Rough figures, taken from calculations and perturbed at random

The As–P complex (AsGe–PGe) in diamond-cubic Ge in Fd-3m was studied in approximate HSE06 hybrid DFT, where its transition level ε(2+/1+) measured from the VBM equals 0.03 eV.

Within approximate HSE06 hybrid DFT, the N–Se complex (NSi–SeSi) in Si-I is found to have a pairing energy for Fermi level in the middle of the gap (positive if bound) of 2.46 eV.

The As–N complex (AsGa–NAs) in zinc-blende GaAs was studied in approximate HSE06 hybrid DFT, where its pairing energy for neutral pair from neutral constituents (positive if bound) equals 1.4 eV.

Migration of the vanadium interstitial in TiO2 in I41/amd (anatase, net charge +5) was studied in approximate r2SCAN meta-GGA, where its migration barrier in all three dimensions equals 1.66 eV.

Lu on Hf's site next to interstitial Cu in monoclinic HfO2 in P21/c was studied in approximate HSE06 hybrid DFT, where its transition level ε(0/2-) measured from the VBM equals 5.3 eV.

The Zn–vacancy complex (ZnGa–VGa) in ZnGaInO4 in P2/m (alloy with ordered site occupancy) was studied in approximate HSE06 hybrid DFT (remark: the host may rearrange around Zn_Ga–v_Ga(-1)), where its transition level ε(1-/3-) measured from the VBM equals 1.81 eV.

Within approximate HSE06 hybrid DFT, the Mg–N complex (MgSi–NC) in 4H-SiC is found to have a pairing energy for Mg(Si)′′ + N(C)^{•} → (Mg(Si)–N(C))′ (positive if bound) of 1.85 eV.

Within approximate r2SCAN meta-GGA, migration of the Co interstitial in ZnS in F-43m (zinc-blende, doubly positive, unpaired electrons: 3) is found to have a migration barrier in all three dimensions of 0.5 eV.